Estimated by a model fitted to DFT

HfSiS(001)/WSi$_2$(001) stack by ML-predicted r2SCAN+rVV10 => work per unit area to separate the interface into two free surfaces 0.93 J/m2
Mo$_2$C(101)/Zr(10$\bar{1}$1) stack by ML-predicted r2SCAN+rVV10 => work per unit area to separate the interface into two free surfaces 4.71 J/m2